Machine-learning estimates, not calculations

Calculations on Cmcm ScGe2(010) on R-3m BaGeF6(01-12) with ML-estimated r²SCAN+rVV10 (remark: this method failed a lab check: work of separation) yield a work of separation per unit area of 0.98 J m⁻². Calculations on Mn5Si3-type Ti5Si3(0001)/cubic Li2Se(111) with ML-estimated r²SCAN+rVV10 (remark: this method failed a lab check: work of separation) yield a work of separation per unit area of 1.36 J m⁻². With ML-estimated r²SCAN+rVV10, we obtain for Cmcm CrB(010) on I-4 Ni3P(110) a work of separation per unit area of 3.83 J m⁻². With ML-estimated r²SCAN+rVV10, we obtain for the Mo-terminated MoB2(0001) (rhombohedral MoB2 structure)–Pt3Sn(111) interface (remark: this method has passed no lab check, and failed one on pairs that react) an interface separation energy of 4.15 J m⁻². With ML-estimated r²SCAN+rVV10, we obtain for orthorhombic Rh2S3(100)/cubic BaF2(110) a work of separation per unit area of 0.45 J m⁻². With ML-estimated r²SCAN+rVV10, we obtain for cubic LaN(100)/tetragonal SrMoO4(001) a work of separation per unit area of 0.88 J m⁻². With ML-estimated r²SCAN+rVV10, we obtain for rhombohedral Ba2NF(10-14)/orthorhombic Sr2Ge(001) a work of separation per unit area of 0.69 J m⁻². With ML-estimated r²SCAN+rVV10, we obtain for monoclinic TaS3(10-2)/cubic InSb(100) (remark: this method failed a lab check: work of separation) a work of separation per unit area of 0.39 J m⁻². Calculations on Pnma HfSi(001) on Pca21 ZrO2(100) with ML-estimated r²SCAN+rVV10 (remark: this method failed a lab check: work of separation) yield a work of separation per unit area of 1.91 J m⁻². Calculations on body-centered cubic V(100)/monoclinic NdS2(100) with ML-estimated r²SCAN+rVV10 (remark: this method failed a lab check: work of separation) yield a work of separation per unit area of 2.5 J m⁻². Calculations on orthorhombic IrGe(101)/tetragonal W2B(101) with ML-estimated r²SCAN+rVV10 yield a work of separation per unit area of 4.3 J m⁻². Calculations on orthorhombic TiGe2(010)/orthorhombic BiTaO4(010) with ML-estimated r²SCAN+rVV10 (remark: this method failed a lab check: work of separation) yield a work of separation per unit area of 0.55 J m⁻². With ML-estimated r²SCAN+rVV10, we obtain for B2 HoHg(111)/TiSi2(001) [Cmcm] a work of separation per unit area of 2.41 J m⁻². With ML-estimated r²SCAN+rVV10, we obtain for the CaMoO4(001) (scheelite structure)–In(101) interface (remark: this method failed a lab check: a work of adhesion's change between two substrates) an interface separation energy of 0.38 J m⁻². Calculations on rhombohedral RbTmS2(10-14)/foordite SnNb2O6(100) with ML-estimated r²SCAN+rVV10 yield a work of separation per unit area of 0.42 J m⁻². Calculations on Pm-3m ErMg(100) on F-43m BeSe(110) with ML-estimated r²SCAN+rVV10 (remark: this method failed a lab check: work of separation) yield a work of separation per unit area of 1.46 J m⁻².